Learned estimates of DFT results for possibly hypothetical materials (not simulated directly)

Crystal; Symmetry; Case; Theory; Remark; Result
monolayer Bi2Te3 on Pd(111); -; -; ML-r2SCAN+rVV10 with HSE06 band edges; this method failed a lab check; electron barrier -0.41 eV
ordered Si0.4Ge0.6N; C2, No. 5; (101) facet; ML-r2SCAN+rVV10; -; surface energy 1.54 J/m²
cubic GeTe(100)/tetragonal KrF2(101) heterostructure; -; -; ML-r2SCAN+rVV10 with HSE06 band edges; -; valence offset (film less substrate) 3.51 eV
Al3H6KO14S2; R-3m, No. 166; -; ML-DFT (r2SCAN); -; bulk modulus 67 GPa
Cu2La2Mn; Cmcm, No. 63; (110) facet; ML-DFT (r2SCAN); -; surface energy 0.94 J/m²
Li4MgAlSi6P11; Fm-3; neutral Li vacancy, Li-rich; ML-r2SCAN+rVV10; -; formation energy 2.51 eV
MgTa2Ir3Sb3; Cc; Mn on Sb's site; ML-r2SCAN with HSE06 band edges; further charges may be stable; transition level above valence band (0/-1) 0.36 eV
Fm-3m CoSi2(110) on I-42m Cu2CdSiTe4(110); -; -; ML-r2SCAN+rVV10; this method failed a lab check; work of separation 1.26 J/m²
FeCo3N; Pm-3m; -; ML-DFT (r2SCAN); -; estimated band gap 0.00 eV
Li2NiP2S6; P312; -; ML-DFT (r2SCAN); -; electronic permittivity by r2SCAN 5.84
Bi0.7P0.3O1.8 glass; -; -; ML-r2SCAN+rVV10; a learned potential made the glass; formation energy -1.78 eV/atom
C2N9Si9; Pm, No. 6; -; ML-DFT (r2SCAN); -; estimated band gap 0.97 eV